Estimated by a model fitted to DFT

Q: What does ML-HSE06 give for Na substituting for Hf directly beside one Be atom in place of a host Hf atom in HfO2 in Pca21?
A: The fixed-charge binding energy for Be_Hf(0) + Na_Hf(0) → Be_Hf–Na_Hf(0) is 1.92 eV.